Values estimated by a neural network for known or invented materials (not calculations).

| Compound | Space group | System | Theory | Result |
|---|---|---|---|---|
| Au2 Hf4 Ru6 Sc5 Tl3 (10-10) surface | P-62m, hexagonal | - | ML-RPBE | RPBE-calculated adsorption energy E_ads for OH -1.8 eV |
| PdPt3S8 | R-3m | (0001) surface | ML-RPBE | ΔE_N (RPBE) 2.2 eV |
| Nb3 Ti1 (110) surface | Fm-3m, cubic | - | ML-RPBE | ΔE_C (RPBE) 0.5 eV |
| Ca4Au9Al13 | P-6m2 | (10-13) surface | an ML model of the study of adsorption in HSE06 (starting from r2SCAN's structures) | COOH adsorption energy (HSE06) -1.7 eV |
| Hf3 Mn8 V1 (11-20) surface | P3m1, trigonal | - | ML-RPBE | ΔE_N (RPBE) -2.2 eV |
| Co3 Rh7 (11-2) surface | C2/m, monoclinic | - | ML-r2SCAN | *CH3 adsorption energy ΔE from r2SCAN 0.4 eV |
| Ga12 La1 Pt8 (01-11) surface | P-3m1, trigonal | - | ML-RPBE | RPBE-calculated adsorption energy E_ads for OH -0.7 eV |
| Zn (0001) surface | P63/mmc, hexagonal | - | an ML model of the study of adsorption in HSE06 (starting from r2SCAN's structures) | S adsorption energy (HSE06) -0.3 eV |
| Hf7 Pd35 Te12 (110) surface | Cmmm, orthorhombic | - | an ML model of the study of adsorption in HSE06+D4 (starting from r2SCAN's structures) | ΔE_O* (HSE06+D4) 0.3 eV |
| Pt5Ag7 | P-3m1 | (01-13) surface | ML-RPBE | RPBE-calculated adsorption energy E_ads for CH3 0.9 eV |
| LaTaO4 | P2/c | (010) surface | ML-r2SCAN | *CH3 adsorption energy ΔE from r2SCAN 1.9 eV |
| C1 Ca2 Mn2 Si2 (112) surface | I4/mmm, tetragonal | - | ML-RPBE | ΔE_N (RPBE) -0.9 eV |